Surrogate-model predictions for possibly hypothetical materials

LaYInIrO7 [Fd-3m]; ML-r2SCAN meta-GGA; volume magnetization μ0M 0.076 T
Ba2RuBi3 [Cmce]; ML-r2SCAN meta-GGA; volume magnetization μ0M 0.007 T
Sc6SnCr [P4/mmm]; ML-r2SCAN meta-GGA; volume magnetization μ0M 0.142 T
monoclinic Cr3 Li4 Lu1 O16 Si4 [P2]; ML-r2SCAN+U; volume magnetization μ0M 0.047 T